formula	space group	system	theory	remark	result
Au3 Ta1 Te4	No. 215	-	ML-HSE06	-	predicted E<sub>gap</sub> 1.63 eV
Ir5 Li5 O21 U2	No. 2	-	ML-r²SCAN+U and HSE06	-	static dielectric constant ε<sub>0</sub> 23.5
CsHIF7	P-1	I migration by the vacancy mechanism, charge: 2, path: the easiest	ML-HSE06 on a learned potential's paths	-	activation barrier for hopping 1.11 eV
Ag2 Au1 Ba2 Lu1	No. 38	(113)-oriented surface	ML-r2SCAN	-	surface energy per unit area 0.56 J/m^2
AlAs<sub>0.625</sub>Sb<sub>0.375</sub>–Zn<sub>0.8125</sub>Cd<sub>0.1875</sub>S<sub>0.5625</sub>Te<sub>0.4375</sub> heterointerface, coherently strained to (001)-oriented GaAs	-	-	ML-HSE06+SOC	this method failed a lab check	conduction band offset of Zn<sub>0.8125</sub>Cd<sub>0.1875</sub>S<sub>0.5625</sub>Te<sub>0.4375</sub> with respect to AlAs<sub>0.625</sub>Sb<sub>0.375</sub> 0.03 eV
melt-quenched amorphous BaO–HfO<sub>2</sub> (66 mol% BaO, 34 mol% HfO<sub>2</sub>)	-	-	ML-r²SCAN with HSE06's shift	a learned potential made the glass; this method failed a lab check	predicted optical band gap (Tauc) 4.62 eV
La<sub>0.37</sub>Zn<sub>0.34</sub>K<sub>0.29</sub>O<sub>1.04</sub> glass	-	-	ML-r²SCAN+rVV10	a learned potential made the glass	density (d) 5.13 g/cm³
GaAs0.75Sb0.25/GaAs0.25P0.75 on In0.0625Al0.9375P(001)	-	-	ML-HSE06+SOC	this method failed a lab check	conduction band offset of GaAs<sub>0.25</sub>P<sub>0.75</sub> with respect to GaAs<sub>0.75</sub>Sb<sub>0.25</sub> 0.18 eV
Hg2 I1 O2 Tl1	No. 180	-	ML-r²SCAN+rVV10	without LO-TO splitting	top zone-centre optical mode 569 cm-1
SrPt2Ga3	C2/m	-	ML-r2SCAN	-	plasma energy 3.87 eV
Au2 La1 Sb1	No. 59	-	ML-r2SCAN	-	predicted E<sub>gap</sub> 0.00 eV
Co1 Ga6 Ni2	No. 164	-	ML-r2SCAN	-	predicted E<sub>gap</sub> 0.00 eV
Gd<sub>3</sub>Si<sub>5</sub>/ZnO(000-1)	-	-	ML-r2SCAN	-	interfacial energy per unit area (γ<sub>int</sub>) -3.69 J/m^2
Ba2 N4 Ti1 Zr1	No. 99	-	ML-r2SCAN	-	isotope-pure κ<sub>ph</sub> at T = 300 K, averaged over directions (BTE, r2SCAN) 6.3 W m⁻¹ K⁻¹
Co3 Ga2 Sc3 Si1	No. 189	-	ML-r2SCAN	-	predicted E<sub>gap</sub> 0.00 eV
Al3 Ge1 Sr1	No. 123	-	ML-r2SCAN	-	formation energy -0.26 eV atom⁻¹